Surrogate-model predictions for materials that may not exist

Ba2ZrO4 (I4/mmm), (101) surface by ML-DFT-r2SCAN => ionization energy 4.17 eV
(120) orthorhombic Cd2YO5B surface (#55) by ML-DFT-r2SCAN => ionization energy 5.57 eV
(111) monoclinic MoGaAcCaO6 surface (#11) by ML-DFT-r2SCAN => ionization energy 4.03 eV
(20-1) monoclinic HfIn4O8 surface (#12) by ML-DFT-r2SCAN => ionization energy 7.54 eV
(10-1) monoclinic Ti2MnK2O7 surface (#15) by ML-r²SCAN+rVV10 => ionization energy 4.93 eV
(10-1) monoclinic Lu5Gd5Rb6K4S20 surface (#3) by ML-r²SCAN+rVV10 => ionization energy 4.50 eV
(100) monoclinic BiLuTe2N2 surface (#12) by ML-DFT-r2SCAN => ionization energy 4.74 eV
(081) orthorhombic CaSr3S4 surface (#65) by ML-DFT-r2SCAN => ionization energy 4.76 eV
(11-1) monoclinic CuY2BaP2O10 surface (#3) by ML-DFT-r2SCAN => ionization energy 5.68 eV
Y2MnO4 (Pnma), (101) surface by ML-r²SCAN+rVV10 => ionization energy 3.81 eV
(0001) trigonal Ca2SF2 surface (#164) by ML-r²SCAN+rVV10 => ionization energy 5.35 eV
(110) orthorhombic SnCaI4 surface (#65) by ML-DFT-r2SCAN => ionization energy 6.07 eV
Ru2WO6 (Pna21), (001) surface by ML-DFT-r2SCAN => ionization energy 5.34 eV
K3NpF8 (I4/mmm), (001) surface by ML-DFT-r2SCAN => ionization energy 5.70 eV
KLaAlAsO6 (P4mm), (110) surface by ML-DFT-r2SCAN => ionization energy 5.96 eV
(100) tetragonal BeCuSiO4 surface (#82) by ML-DFT-r2SCAN => ionization energy 7.31 eV